A fitted model's guesses for real and hypothetical materials (not first-principles results):

tetragonal Mg1 Mn1 Pt1 Rh2 (space group P4/mmm, no. 123); ML-r2SCAN; bulk modulus 174 GPa